ML estimates for real and hypothetical materials:

[ML-r²SCAN+U] NiV2O4 (No. 141): shear modulus = 62 GPa
[ML-r²SCAN+rVV10] ZrSnSi2Se6 (No. 149): energy of formation = -0.77 eV/atom
[ML-RPBE] TiPdAl(001) (No. 62): adsorption energy of S by RPBE = -2.45 eV
[ML-r²SCAN+rVV10] Ca2Mg3Ag2Sb4 (No. 62): energy of formation = -0.65 eV/atom
[ML-DFT-HSE06] HgGaPS (No. 160): energy of formation = -0.41 eV/atom
[ML-DFT-r2SCAN] ZnNi4 (No. 139): phonon-limited resistivity at 300 K = 5.0 μΩ cm
[ML-DFT-r2SCAN] Sc4MgN5(101) (No. 12): surface energy = 1.25 J/m2
[ML-r²SCAN with HSE06 band edges] trisilicon tetranitride (No. 227), Al(Si), in the growth that favours it most (remark: further charges may be stable): formation energy with Fermi level in mid gap = 0.86 eV
[ML-r²SCAN+rVV10 with HSE06 band edges] zinc(10-10) contact to 1L palladium disulfide (remark: this method failed a lab check): electron barrier = 0.53 eV
[ML-r²SCAN+U and HSE06] Pb3FeNb2O9 (C2/m): electronic permittivity = 5.88
[ML-r²SCAN+rVV10] Ba2Al2In3Bi4 (No. 10): shear modulus = 15.1 GPa
[ML-r²SCAN with HSE06 band edges] HfTiO4 (P-1), Cl on O's site (remark: further charges may be stable): transition level above valence band (+1/0) = 3.95 eV
[ML-DFT-r2SCAN] amorphous SiO2/HfO2 gate stack with 50% B–50% Lu oxide dipole layer (remark: a learned potential made the glass; this method failed a lab check; the HfO2 is largely crystalline): threshold shift = -0.186 V
[ML-r²SCAN+rVV10 with HSE06 band edges] PtTe contact to 1L h-BN (remark: this method failed a lab check): electron barrier = 3.58 eV
[an ML model of the study of adsorption in HSE06 (starting from r²SCAN's structures)] TiCoAl(201) (No. 62): adsorption energy of N by HSE06 = -1.78 eV
[ML-DFT (LDA)] PrCoGe3 (I4mm): bulk modulus = 119 GPa
[ML-DFT-r2SCAN] Mg2InGa3Se3S3 (No. 187): electronic permittivity by r2SCAN = 6.29
[an ML model of a dielectric-dependent hybrid + spin-orbit coupling] β-Al1.5In0.5O3/β-Al0.75Ga1.25O3 heterojunction on a (−201) β-In0.25Ga1.75O3 substrate (remark: this method failed a lab check): electron barrier from the first layer into the second = -0.49 eV
[ML-r²SCAN+rVV10] titanium aluminide (110) (P4/mmm) deposited on Ag2SiS3(001) (P21/c) (remark: this method failed a lab check): work of separation = 1.55 J/m²
[ML-DFT-r2SCAN] PaGaO2(01-12) (No. 166): surface energy = 0.75 J/m2
[ML-DFT-r2SCAN] Hf9Pd4Pt (No. 123): phonon-limited resistivity at 300 K = 37.0 μΩ cm
[ML-DFT-r2SCAN] MnRh4Ga3 (No. 166): plasma frequency = 4.14 eV
[ML-DFT-HSE06] Sr3NpO6 (No. 148): electronic permittivity = 3.36
[ML-DFT-r2SCAN] BaSrMg2F8 (No. 82): mean electron mass = 0.55 m_e